All values below are estimates from a machine-learned model of what the named method would give, not calculations or measurements. Some random noise has been added.

The estimated r2SCAN value of the work of separation after relaxation for Bi(0001) bonded to WO3(-101) (monoclinic tungsten trioxide structure) with 6.2 atoms of Cl per square nanometre in between (remark: not checked against measurements) is 0.3 J/m².
For CuAu(101)/α-MoB-type MoB(112) with Mg at a dose of 9.1e14 cm^-2 between film and substrate (remark: this method has passed no lab check, and failed one on pairs that react), the relaxed separation energy per unit area expected from estimated r2SCAN+rVV10 is 2.9 J/m².
Result for Ag(111) deposited over B at 0.17 monolayer coverage on PtCoO2(01-12) (delafossite structure) (remark: not checked against measurements), estimated r2SCAN level, work of separation after relaxation: 0.9 J/m2.
The estimated r2SCAN number for the work of separation after relaxation of the Cu(001)/TiSi-ended Ti5Si3(10-11) (Mn5Si3 structure) junction incorporating B at an areal density of 4.9 nm^-2 (remark: not checked against measurements) is 2.8 J/m2.
Based on estimated r2SCAN+rVV10, the work of separation (relaxed, with the impurity staying on whichever surface gives the lower energy) for the Rh(111)/Si-ended La2SiO5(010) (X1 oxyorthosilicate structure) interface after the addition of 12.9 atoms/nm² of F (remark: this method failed a lab check: a work of adhesion's change between two substrates) is estimated at 1.3 J/m².
Estimated work of separation (relaxed, with the impurity staying on whichever surface gives the lower energy) for RuO2(100) (rutile structure) covered first with 12.4 B atoms per square nanometre and then with Au(111) (remark: this method has passed no lab check, and failed one on pairs that react) (estimated r2SCAN+rVV10): about 1.0 J/m2.
The estimated r2SCAN value of the work of adhesion (energy per area to part the interface into relaxed surfaces, leaving the impurity where the energy is lower) for the Pd(111)/Si2N2O(110) (sinoite structure) stack with an amount of O equivalent to 0.67 ML between the layers (remark: not checked against measurements) is 1.6 J/m².
The predicted relaxed separation work for Fe(110) deposited over H at a coverage of 0.20 ML on BaO-ended cubic perovskite-type BaTiO3(001) (remark: this method failed a lab check: a work of adhesion's change between two substrates), using estimated r2SCAN+rVV10, is about 0.6 J/m2.
Result for Cr(110)/Zr-ended Zr2SnC(0001) (211 MAX structure) with an amount of H equivalent to 0.81 ML between film and substrate (remark: not checked against measurements), estimated r2SCAN level, relaxed film-substrate work of separation: 3.0 J/m².
For the Au(111)/Ni2Si(210) (Co2Si structure) junction incorporating Cl impurities at 3.2e14 cm⁻² (remark: not checked against measurements), we find the estimated r2SCAN relaxed film-substrate work of separation to be 0.9 J/m².
